## Ba4OsO6 (space group R-3c), at 300 K
ML-r2SCAN meta-GGA results
median speed (heat carriers): 2.16 km/s

## trigonal Nb2Li2SeS3 (space group #156), T/K = 300
ML-r2SCAN meta-GGA results
median speed (heat carriers): 3.21 km/s

## SrTi(AsO4)2 (space group C2/c), at 300 K
ML-r2SCAN meta-GGA results
median speed (heat carriers): 2.57 km/s

## rhombohedral Ni7MgS16 (space group #148), T/K = 300
ML-r2SCAN meta-GGA results
median speed (heat carriers): 3.40 km/s

## tetragonal Ca2GeB2O7 (space group #113), T/K = 300
ML-r2SCAN meta-GGA results
median speed (heat carriers): 4.43 km/s

## monoclinic Mn3Ca2O8 (space group #12), T/K = 300
ML-r²SCAN+U results
median speed (heat carriers): 4.04 km/s

## monoclinic In2CaBa2Sb4 (space group #13), T/K = 300
ML-r²SCAN+rVV10 results
median speed (heat carriers): 1.55 km/s

## monoclinic CoAgAs2O7 (space group #5), T/K = 300
ML-r²SCAN+U results
median speed (heat carriers): 2.19 km/s

## Y3GaSe6 (space group P21/c), at 300 K
ML-r2SCAN meta-GGA results
median speed (heat carriers): 1.95 km/s

## monoclinic C6H4N6 (space group #14), T/K = 300
ML-r²SCAN+rVV10 results
median speed (heat carriers): 2.47 km/s

## Ca2Ge3O8 (space group P21/c), at 300 K
ML-r2SCAN meta-GGA results
median speed (heat carriers): 3.09 km/s

## Sr3Ga2O6 (space group R3), at 300 K
ML-r2SCAN meta-GGA results
median speed (heat carriers): 2.43 km/s

## tetragonal Mg2Li2NaKSi2S8 (space group #81), T/K = 300
ML-r²SCAN+rVV10 results
median speed (heat carriers): 2.26 km/s

## NiV2O6 (space group Cmcm), at 300 K
ML-r²SCAN+U results
median speed (heat carriers): 3.15 km/s

## Ba3Cr2SO9 (space group P63/mmc), at 300 K
ML-r²SCAN+U results
median speed (heat carriers): 2.88 km/s

## orthorhombic ZnSi2O5 (space group #60), T/K = 300
ML-r2SCAN meta-GGA results
median speed (heat carriers): 2.80 km/s

## CaMgIn4S8 (space group R3m), at 300 K
ML-r²SCAN+rVV10 results
median speed (heat carriers): 2.28 km/s

## Ca2CoRuO6 (space group Fm-3m), at 300 K
ML-r2SCAN meta-GGA results
median speed (heat carriers): 3.56 km/s

## trigonal Ca4Sr3BaO12 (space group #163), T/K = 300
ML-r2SCAN meta-GGA results
median speed (heat carriers): 2.83 km/s

## triclinic Mo2HgFe2Ba3O13 (space group #1), T/K = 300
ML-r²SCAN+U results
median speed (heat carriers): 2.13 km/s

## triclinic CoSrP2O7 (space group #2), T/K = 300
ML-r²SCAN+U results
median speed (heat carriers): 2.74 km/s

## tetragonal Na2SiNiPbO5 (space group #113), T/K = 300
ML-r²SCAN+U results
median speed (heat carriers): 2.11 km/s

## monoclinic Zn2Rb3F7 (space group #5), T/K = 300
ML-r²SCAN+U results
median speed (heat carriers): 2.10 km/s

## MnZr(PO4)2 (space group I-4m2), at 300 K
ML-r²SCAN+U results
median speed (heat carriers): 3.79 km/s